crystal & space group & case & method & remark & result \\
\hline
junction between GaAs$_{1-x}$Sb$_x$ (x = 0.5) and Al$_{0.375}$Ga$_{0.625}$As$_{0.75}$P$_{0.25}$ on a (001) GaAs$_{0.8125}$P$_{0.1875}$ substrate & - & - & ML-HSE06+SOC & this method failed a lab check & barrier height for electrons going from GaAs$_{0.5}$Sb$_{0.5}$ to Al$_{0.375}$Ga$_{0.625}$As$_{0.75}$P$_{0.25}$ 0.1 eV \\
Imm2 Cu$_2$SnTe$_3$(101)/P-1 HfZrO$_4$(110) [baddeleyite (110)] interface & - & - & ML-r²SCAN+rVV10 with HSE06 band edges & this method failed a lab check & Schottky barrier to the conduction band 2.1 eV \\
R-3c AlF3(01-12) on F-43m InP(110) & - & - & ML-r²SCAN+rVV10 with HSE06 band edges & - & barrier height for holes going from AlF$_3$ to InP -6.6 eV \\
LaMnFeO$_5$ & No. 55 & (201)-oriented surface & ML-r2SCAN & - & E$_{surf}$ 1.1 J/m^2 \\
P63/mmc Mg(10-11) on C2221 Y3TaO7(100), fit 2 & - & - & ML-r²SCAN+rVV10 with HSE06 band edges & this method failed a lab check & Schottky barrier to the conduction band 0.6 eV \\
P6$_3$/mmc NbSe$_2$(0001) on Im-3m W(100) & - & - & ML-r²SCAN+rVV10 & this method failed a lab check & work of separation per unit area 2.6 J/m^2 \\
junction between CdSe and In$_{0.625}$Ga$_{0.375}$As$_{0.9375}$P$_{0.0625}$ on a (110) InAs substrate & - & - & ML-HSE06+SOC & this method failed a lab check & barrier height for electrons going from CdSe to In$_{0.625}$Ga$_{0.375}$As$_{0.9375}$P$_{0.0625}$ -0.3 eV \\
Al$_4$NS$_3$Cl$_3$ & No. 186 & neutral V$_\text{Al}$ defect, Al-rich chemical potentials & ML-r2SCAN & - & E$_{form}$ 5.8 eV \\
Cr$_4$(Sb$_4$O$_{13}$)(SbO$_4$)(Sb$_2$O$_7$) & No. 60 & - & ML-r²SCAN+U & - & ΔE$_f$ -1.8 eV per atom \\
ThZrCuIN3 & C2/m & - & ML-r2SCAN & - & ΔE$_f$ -1.3 eV per atom \\
MgHgGeO4 & Pnma & temperature: 300 & ML-r2SCAN & - & isotopically pure average lattice thermal conductivity at 300 K (r2SCAN, BTE) 2.9 W/m·K \\
Pt$_{0.55}$Zr$_{0.25}$B$_{0.2}$ glass & - & - & ML-r2SCAN & a learned potential made the glass; the modulus is about 15% above a fully relaxed glass's & tensile modulus 131 GPa \\